Values estimated by a neural network

| crystal | space group | method | predicted Eg^dir [eV] |
|---|---|---|---|
| Gd3CoGaS7 | P63 | ML-DFT-r2SCAN | 0.71 |